# Estimates from a network trained on simulations for real and hypothetical materials (not simulated directly)

We ran ML-r²SCAN+rVV10 on BaYLiS<sub>3</sub> [Pnma] and found that its predicted direct gap E<sub>g</sub>^dir is 2.4 eV. We ran ML-r²SCAN on Ca<sub>2</sub>Ir<sub>4</sub>NiGe<sub>3</sub> [P-4m2] and found that its speed of longitudinal sound waves is 4.5 km/s. We ran ML-r²SCAN with HSE06 band edges on the YPt<sub>2</sub>/6H-SiC(0001) interface (remark: this method failed a lab check) and found that its p-type barrier height is 1.5 eV. We ran ML-r²SCAN on HfNb<sub>2</sub>B<sub>6</sub> [P6/mmm] and found that its resistivity × MFP, worst axis is 9 ×10⁻¹⁶ Ω m². We ran ML-r²SCAN + spin-orbit coupling on CsTa2(Sb3O10)(SbO4)2 [P-1] and found that its spin splitting of the valence band is 0.0 meV. When RaZnGaF7 [P21/c] is calculated with ML-r²SCAN, the electronic polarizability is 10 Å³ per formula unit. We ran ML-r²SCAN + spin-orbit coupling on Bi<sub>3</sub>SeCl<sub>7</sub> [P3m1] and found that its band gap E<sub>g</sub> including spin-orbit coupling (r2SCAN) is 2.1 eV. When NASICON-type KSn<sub>2</sub>(PO<sub>4</sub>)<sub>3</sub> is calculated with ML-r²SCAN, the ab-plane hole mass is 17 m₀.